Estimated by a model fitted to DFT

| Crystal | Case | Method | Remark | Result |
|---|---|---|---|---|
| monoclinic ZrO2 | Cd_Zr-Ni_i complex | ML-estimated HSE06 | - | binding energy evaluated at the conduction band's bottom 0.37 eV |
| beta-SiC | nearest-neighbor pair of O in place of one C atom and Bi on the C site | estimated HSE06 | shallow levels aren't counted | thermodynamic +3/+2 level above the valence band 1.06 eV |